Surrogate-model predictions

With estimated HSE06, we obtain for substitutional boron on the hafnium sublattice paired with a Li_i interstitial in monoclinic HfO2 an energy lowering upon pairing, B_Hf(-2) + Li_i(+1) → B_Hf–Li_i(-1) of 1.9 eV.